crystal; space group; theory; E_f [eV per atom]
Mg₃Al₄Te₃Pd₅; Imm2; ML-r2SCAN+rVV10; -0.7
RaSeF6; R-3m; ML-r2SCAN+rVV10; -2.7
Ag₂₄NbO₃₂P₇; I23; ML-r2SCANh; -1.2
V₂SrSb₂; I4/mmm; ML-r²SCAN; -0.6
Zr₁₁Sb₃C₄Se₄; I4/m; ML-r²SCAN; -1.1
Ir10Au22Be15; Pm; ML-r²SCAN; -0.3
Sn₂AgCuGe₃P₆; P1̄; ML-r2SCAN+D4; 0.0
Hf7Cu4SiSb12; C2/m; ML-r²SCAN; -0.4
ThScLi₂O₂Se₂; P4mm; ML-r²SCAN; -2.5
BiAlSr; Pnma; ML-r2SCAN+rVV10; -0.6
RhPd2Pt5; Fmmm; ML-r²SCAN; 0.0
HfZr2TiTe6Se2; P3m1; ML-r²SCAN; -1.1